All values below are estimates from a machine-learned model of what the named method would give, not calculations or measurements. Some random noise has been added.

Density functional theory with ML-estimated r²SCAN puts the segregation energy (energy change on moving the dopant from inside the semiconductor to its most stable interface site) for tin at a site normally held by Si in the interfacial region of V3Si (A15)/Si(110) (remark: an idealized interface) at -0.2 eV.
Result for an extra ruthenium atom between lattice sites at the plane of contact between Ta (bcc) and Ge(111) (remark: an idealized interface), ML-estimated r²SCAN level, segregation energy (dopant energy at the best interface site minus that inside the semiconductor): -2.74 eV.
We report the ML-estimated r2SCAN+rVV10 work of separation after relaxation for LiYF4(101) coated with Nb(110), with 4.4 boron atoms per square nanometre at the boundary (remark: this method failed a lab check: a work of adhesion's change between two substrates) as about 0.8 J m⁻².
With exchange and correlation described by ML-estimated r²SCAN, the interfacial work of separation for an overlayer of Pt(111) on CaF2(111) with 1.2e15 fluorine atoms per square centimetre at the buried interface (remark: not checked against measurements) is 0.2 J m⁻².
The ML-estimated HSE06 binding energy (positive if they attract) (between neutral defects) for La on Ti's site next to La on Ti's site in rutile TiO2 (P42/mnm) is -0.61 eV.
ML-estimated r²SCAN | the HfN/Si(110) heterointerface hosting a single sulfur interstitial (remark: an idealized interface) | segregation energy | about -3.4 eV
Going by ML-estimated r²SCAN, the interfacial work of separation for the Bi(0001)-on-BaO-terminated BaTiO3(001) interface carrying boron at 2.50 monolayer coverage (remark: not checked against measurements) should be 0.4 J m⁻².
The ML-estimated r²SCAN prediction for the dopant segregation energy (positive if the dopant prefers the semiconductor interior to every interface site) of the chromium interstitial in the interfacial region of amorphous Ta0.9Nb0.1O2.5/Si(100) (remark: an idealized interface; a learned potential made the glass) is -0.01 eV.
